According to ML-r2SCAN+rVV10, triclinic C30H15IN9 (P1, triclinic) has a hole mass of 4.2 m_e. According to ML-r2SCAN, CsBe14Ge14Sb9P21 (Pca21) has a hole mass of 0.53 m_e. At the ML-r2SCAN level, tetragonal Ca2GeB2O7 (P-42_1m, tetragonal) shows a hole mass of 7.7 m_e. According to ML-r2SCAN, Zr2TiGeO8 (P2) has a hole mass of 3.3 m_e. According to ML-r2SCAN, monoclinic AuCd4O(BO3)3 (Cm, monoclinic) has a hole mass of 2.97 m_e. At the ML-r2SCAN level, monoclinic Rb2ZrH6 (C2/m, monoclinic) shows a hole mass of 2.24 m_e. At the ML-HSE06 with spin-orbit coupling where it matters, averaged at 300 K, over all directions level, trigonal Tl9In3As4S12 (P-3, trigonal) shows an average effective mass of holes with the HSE06 hybrid functional of 0.90 m_e. According to ML-r2SCAN, SmCd3Sb3 (P63/mmc) has a hole mass of 0.262 m_e. At the ML-r2SCAN level, SrPt(BSe3)2 (R-3) shows a hole mass of 0.94 m_e. According to ML-r2SCAN, Zr3Ti3Ag4Br24O2 (I4mm) has a hole mass of 2.36 m_e. At the ML-r2SCAN+rVV10, averaged at 300 K level, monoclinic yttrium pentaphosphide (YP5) (P2_1/m, monoclinic) shows an average hole effective mass of 0.76 m_e. According to ML-r2SCAN+rVV10, monoclinic Na3Ac2BiSe6 (C2/m, monoclinic) has a hole mass of 1.74 m_e. At the ML-r2SCAN level, rhombohedral KGdO2 (R-3m, rhombohedral) shows a hole mass of 3.03 m_e. At the ML-r2SCAN+rVV10 level, triclinic SiC3NH4I (P-1, triclinic) shows a hole mass of 2.67 m_e. According to ML-r2SCAN+rVV10, monoclinic Mg2SnP2Te (P2_1/c, monoclinic) has a hole mass of 0.74 m_e. According to ML-r2SCAN+rVV10, monoclinic YAs3O6 (P2_1/m, monoclinic) has a hole mass of 1.99 m_e. According to ML-r2SCAN, monoclinic Zr2O(AsO4)2 (C2/m, monoclinic) has a hole mass of 4.4 m_e. At the ML-r2SCAN+U+rVV10 level, V9CrInI9Cl21 (P21/c) shows a hole mass of 9.6 m_e. At the ML-r2SCAN level, trigonal Zn2CdO3 (P-3m1, trigonal) shows a hole mass of 1.34 m_e. According to ML-r2SCAN+rVV10, tetragonal ZrMoH2N2O7 (I4/mmm, tetragonal) has a hole mass of 1.99 m_e. According to ML-r2SCAN, PtTi5O12 (P21212) has a hole mass of 5.0 m_e. At the ML model of a calculation of effective masses (r2SCAN on HSE06's structure, without spin-orbit coupling) level, KPrCd2S4 (P-3m1) shows an average hole effective mass of 1.24 m_e. At the ML-r2SCAN level, cubic Ca3TiSn3O8 (F-43m, cubic) shows a hole mass of 1.30 m_e. According to ML-r2SCAN+rVV10, orthorhombic AgMg2GaS4 (Pmn2_1, orthorhombic) has a hole mass of 2.11 m_e. At the ML-r2SCAN+rVV10 level, orthorhombic C2H10BGa (P2_12_12_1, orthorhombic) shows a hole mass of 5.0 m_e. At the ML-r2SCAN+rVV10 level, triclinic H15C16SN2O (P-1, triclinic) shows a hole mass of 6.9 m_e. At the ML-r2SCAN+rVV10 level, monoclinic AuInS2 (P2_1, monoclinic) shows a hole mass of 0.87 m_e. At the ML-r2SCAN+U+rVV10 level, triclinic KMoH2I8 (P-1, triclinic) shows a hole mass of 1.32 m_e. According to ML-r2SCAN+rVV10, monoclinic PbTi(SO4)(OH)2 (P2_1/m, monoclinic) has a hole mass of 2.65 m_e. At the ML-r2SCAN level, CsPrP4O12 (P21) shows a hole mass of 18.7 m_e. At the ML-r2SCAN level, monoclinic LaZr3GaGe3N10 (C2/m, monoclinic) shows a hole mass of 1.33 m_e. At the ML-r2SCAN level, monoclinic K2Mg2FeCoO6 (C2/c, monoclinic) shows a hole mass of 5.0 m_e.